# Values estimated by a neural network for known or invented materials (not calculations)

crystal  symmetry  theory  static dielectric constant κ
Ge3 O12 Sb4  I-43d  ML-r2SCAN  11.3
Ba2 Se1 Te1  R-3m  ML-HSEsol  11.8